Values estimated by a neural network (not calculations):

LaₓY₁₋ₓScO₃ (x = 0.5)/SrHfₓSn₁₋ₓO₃ (x = 0.25) interface, coherently strained to (001)-oriented KTaO₃ by an ML model of a dielectric-dependent hybrid with spin–orbit coupling (remark: this method failed a lab check) -> hole barrier from the first layer into the second 0.70 eV
SrGeO₃/SrZrO₃ interface, coherently strained to (001)-oriented PrScO₃ by an ML model of a dielectric-dependent hybrid with spin–orbit coupling (remark: this method failed a lab check) -> hole barrier from the first layer into the second 0.67 eV
β-AlₓIn₁₋ₓGaO₃ (x = 0.5)/β-Al₀.₂₅In₀.₂₅Ga₁.₅O₃ interface, coherently strained to (010)-oriented β-AlGaO₃ by an ML model of a dielectric-dependent hybrid with spin–orbit coupling (remark: this method failed a lab check) -> hole barrier from the first layer into the second 0.23 eV
BaHfₓTi₁₋ₓO₃ (x = 0.5)/AgNbO₃ interface, coherently strained to (001)-oriented NdScO₃ by an ML model of a dielectric-dependent hybrid with spin–orbit coupling (remark: this method failed a lab check) -> hole barrier from the first layer into the second -0.88 eV
β-AlGaO₃/β-(AlₓGa₁₋ₓ)₂O₃ (x = 0.75) interface, coherently strained to (001)-oriented β-In₀.₂₅Ga₁.₇₅O₃ by an ML model of a dielectric-dependent hybrid with spin–orbit coupling (remark: this method failed a lab check) -> hole barrier from the first layer into the second 0.19 eV
β-(AlₓGa₁₋ₓ)₂O₃ (x = 0.375)/β-AlₓIn₁₋ₓGaO₃ (x = 0.75) interface, coherently strained to (010)-oriented β-AlIn₀.₅Ga₀.₅O₃ by an ML model of a dielectric-dependent hybrid with spin–orbit coupling (remark: this method failed a lab check) -> hole barrier from the first layer into the second 0.02 eV
Ba0.5Sr0.5Hf0.25Ti0.75O3/Ba0.5Pb0.5ZrO3 on SrSnO3(001) by an ML model of a dielectric-dependent hybrid with spin–orbit coupling (remark: this method failed a lab check) -> hole barrier from the first layer into the second -0.50 eV
SrSnₓTi₁₋ₓO₃ (x = 0.5)/CaZrₓTi₁₋ₓO₃ (x = 0.5) interface, coherently strained to (001)-oriented PbZr₀.₅Ti₀.₅O₃ by an ML model of a dielectric-dependent hybrid with spin–orbit coupling (remark: this method failed a lab check) -> hole barrier from the first layer into the second -0.07 eV
KₓNa₁₋ₓSbO₃ (x = 0.5)/LaAlₓSc₁₋ₓO₃ (x = 0.25) interface, coherently strained to (001)-oriented AgTaO₃ by an ML model of a dielectric-dependent hybrid with spin–orbit coupling (remark: this method failed a lab check) -> hole barrier from the first layer into the second -0.74 eV
β-Al₀.₂₅In₀.₂₅Ga₁.₅O₃/β-(AlₓIn₁₋ₓ)₂O₃ (x = 0.75) interface, coherently strained to (001)-oriented β-Al₀.₅Ga₁.₅O₃ by an ML model of a dielectric-dependent hybrid with spin–orbit coupling (remark: this method failed a lab check) -> hole barrier from the first layer into the second 0.26 eV
SrGeO₃/LaGaO₃ interface, coherently strained to (001)-oriented KNbO₃ by an ML model of a dielectric-dependent hybrid with spin–orbit coupling (remark: this method failed a lab check) -> hole barrier from the first layer into the second 0.17 eV
Ca0.5Pb0.5HfO3/SrZr0.75Hf0.25O3 on SrTiO3(001) by an ML model of a dielectric-dependent hybrid with spin–orbit coupling (remark: this method failed a lab check) -> hole barrier from the first layer into the second 1.60 eV